Crystal & Symmetry & Functional & ΔE_f [eV per atom] \\
\hline
WO3(NO)(NO3) & Cm & ML-r²SCAN+rVV10 & -0.96 \\